{"formula": "Hf2Te6MoPd4", "sg": "P2_1/m, #11", "xc": "ML-r²SCAN+rVV10", "estimated band gap Eg [eV]": 0.0}
{"formula": "SnAs2O7(011) slab", "sg": "P2_12_12_1, #19", "case": "from the bulk band edges", "xc": "ML-HSE06", "IP [eV]": 10.3}